Approximate values from a learned model for materials that may not exist (not first-principles results):

rhombohedral EuLiSe2 [No. 166] by ML-r2SCAN+rVV10 => formation energy -1.72 eV atom⁻¹
triclinic Au8Rb2K3Cs3 [No. 2] by ML-r²SCAN => formation energy -0.31 eV atom⁻¹